ML-r2SCAN+rVV10 predicts that La5Mg5Al3In2Te20 (P2/m) has an electron effective mass m* of 0.58 m0. ML-r2SCAN+U gives NiYF₅ (C2/c) an electron effective mass m* of 16.1 m0. ML-r2SCAN+rVV10 gives Np₂Y₅Rb₃Te₁₄Se₄ (P1̄) an electron effective mass m* of 1.88 m0. ML-r2SCAN predicts that Bi₂Ga₉In₅S₂₁ (Amm2) has an electron effective mass m* of 0.99 m0.